These calculated values have been blurred a little, so none is exact.

Property: segregation energy per defect; system: the Si-doped W Σ9(114) GB (configuration 2, dopant in place of the host atom with large free volume); approximate r2SCAN (VASP, on a learned potential's structure, coarse mesh) value: -0.30 eV.
Estimated binding energy (positive if they attract) (between neutral defects) for Ag on Cd's site next to a vacancy of Cd in zinc-blende CdTe (F-43m) (remark: Ag_Cd–v_Cd can rearrange into a lower defect) (approximate hybrid DFT (HSE06)): 0.96 eV.
The approximate hybrid DFT (HSE06) result for the transition level below conduction band (-2/-4) of a W–La defect pair (WHf–LaHf) in monoclinic HfZrO$_4$ (Pc, no. 7, ordered alloy) (remark: some electrons of La_Hf–W_Hf(-4) may be the host's own) is 0.63 eV.
Evaluating the binding energy (positive if they attract) (between neutral defects) for a H–Ta defect pair (H$_{i}$–Ta$_{Mo}$) in 2H-MoS$_2$ with approximate hybrid DFT (HSE06) gives 1.22 eV.
Modelling Si migration by the interstitial mechanism in GaP (F-43m, zinc-blende, charge +2) with approximate DFT (r2SCAN), one finds that the migration barrier (in all three dimensions) is about 1.07 eV.
With the approximate hybrid DFT (HSE06) functional, the migration barrier (in all three dimensions) for Ga migration by the vacancy mechanism in Sc2O3 (Ia-3, bixbyite, on Sc's site, paired with a vacancy of Sc, charge -3) works out to 2.00 eV.
The approximate r2SCAN (Ansatz, on VASP's structure) functional places the shift of the electron barrier for Sn in a void of the film (site 1, with 1 Ti and 8 Si as neighbours) at a contact of amorphous Ti0.50Si0.50 on Si, sample 1 at 0.03 eV.
Approximate DFT (r2SCAN) predicts the migration barrier (within the (0 0 1) plane) for interstitial In (In$_{i}$) diffusion in rhombohedral YOF (R$\bar{3}$m, no. 166, 1+ charge state) to be 1.5 eV.
For N on O's site next to W on In's site in InGaZnO4 (P2/m, an ordered alloy), the metastable transition level below conduction band (+4/+3) at the approximate hybrid DFT (HSE06) level of theory is about 1.4 eV.
System: a bilayer with BiBrTe on top of bismuth tellurobromide (remark: this method failed a lab check: barrier for holes); functional: approximate r2SCAN+rVV10 with HSE06 band edges; hole barrier from the lower sheet into the upper: -0.89 eV.
The conduction offset (film less substrate) that approximate r2SCAN+rVV10 with HSE06 band edges assigns to I-42d MgGeP2(100) on P63mc InN(10-10) is about 2.89 eV.
In the approximate DFT (r2SCAN) description of an In–B defect pair (InSi–BSi) in Si, the lowest energy found relative to the nearest pair (charge -2, 4.52 Å apart) is 0.0 eV.
The approximate HSE06+SOC hole barrier from the first layer into the second for the HgMgTe (25% Hg)/indium antimonide heterojunction, (110) orientation, at the in-plane lattice constant of Hg$_{0.25}$Mg$_{0.75}$Te is -1.0 eV.
For dihafnium silicide/O-terminated diamond(001) (remark: this method failed its lab check), approximate r2SCAN with HSE06 band edges gives the hole barrier as about 2.39 eV.
What does approximate r2SCAN+rVV10 with HSE06 band edges give for the electron barrier from the lower sheet into the upper of a bilayer with WSi$_2$N$_4$ on top of zirconium nitride chloride? 1.76 eV.
The approximate DFT (r2SCAN) segregation energy at the deepest site for palladium containing dissolved ruthenium at 800 kelvin is about -0.5 eV.
In this work, the electron barrier from the first layer into the second for In0.25Al0.75As0.4375P0.5625/Al0.875Ga0.125As on GaAs(001) at the approximate HSE06+SOC level is about 0.0 eV.
According to approximate r2SCAN+rVV10 with HSE06 band edges, the conduction offset (film less substrate) for the F$\bar{4}$3m SiGe(110)/I$\bar{4}$2d silver gallium sulfide (101) heterointerface equals about 0.1 eV.
